RhPdAl4 [C2/m] by ML-r²SCAN => R at λ = 650 nm 51.2 %
NbRuPGa [I-4m2] by ML-r²SCAN => R at λ = 650 nm 52.2 %
Ca2PdZn2 [C2/m] by ML-r²SCAN => R at λ = 650 nm 68.8 %
Ce4C3N [Pm-3m] by ML-r²SCAN => R at λ = 650 nm 43.7 %
IrAg2Bi [F-43m] by ML-r²SCAN => R at λ = 650 nm 53.7 %
Mg4InGe5 [P4/mmm] by ML-r²SCAN => R at λ = 650 nm 83.9 %
AuSnSe [Pmn21] by ML-r²SCAN => R at λ = 650 nm 51.5 %
MgCu4Ni18Mo2Ru5 [P-6m2] by ML-r²SCAN => R at λ = 650 nm 68.2 %
In2IrSc2 [C2/c] by ML-r²SCAN => R at λ = 650 nm 51.7 %
In3BiSe2 [I4/mmm] by ML-r2SCAN+rVV10 => R at λ = 650 nm 48.2 %
CaSi2Ga3 [Cmcm] by ML-r²SCAN => R at λ = 650 nm 55.8 %
Y6FeCu8Rh5 [Cmmm] by ML-r²SCAN => R at λ = 650 nm 58.3 %
Y2Au2Zn3 [C2/m] by ML-r²SCAN => R at λ = 650 nm 66.1 %
TaRh2Pd [P4/mmm] by ML-r²SCAN => R at λ = 650 nm 59.7 %
In3SrS [Pm-3m] by ML-r2SCAN+rVV10 => R at λ = 650 nm 62.8 %
Mo2GeB2 [P4/mbm] by ML-r²SCAN => R at λ = 650 nm 55.1 %
La3CuN2 [R3] by ML-r²SCAN => R at λ = 650 nm 35.5 %
Hf3NbIn2C2 [P3m1] by ML-r²SCAN => R at λ = 650 nm 49.5 %
BaRh5Ge3 [Cmcm] by ML-r²SCAN => R at λ = 650 nm 56.5 %
SnFeSe2 [P63/mmc] by ML-r²SCAN => R at λ = 650 nm 49.3 %
CoNiPd14 [Amm2] by ML-r²SCAN => R at λ = 650 nm 71.7 %
ZrPd9Ir2 [P4/mmm] by ML-r²SCAN => R at λ = 650 nm 66.5 %
Y3Zn2In4 [P-1] by ML-r²SCAN => R at λ = 650 nm 50.9 %
Fe2CuAu [P4mm] by ML-r²SCAN => R at λ = 650 nm 63.2 %
Th5Zr5Pt2Au8 [Immm] by ML-r²SCAN => R at λ = 650 nm 60.6 %
La2Pt4SiAs3 [P-4m2] by ML-r²SCAN => R at λ = 650 nm 44.9 %
AlIr6P4 [P-6m2] by ML-r²SCAN => R at λ = 650 nm 45.0 %
Er3Cu2Ge3 [Cmcm] by ML-r²SCAN => R at λ = 650 nm 47.9 %
Rb2TaTe3O12 [R-3m] by ML-r²SCAN => R at λ = 650 nm 6.6 %
Zr2Mn7Nb4Ge3Ir18 [P63/mmc] by ML-r²SCAN => R at λ = 650 nm 57.0 %
YScRhSi2 [R3m] by ML-r²SCAN => R at λ = 650 nm 49.4 %
Ir3Ge7 [Im-3m] by ML-r²SCAN => R at λ = 650 nm 48.8 %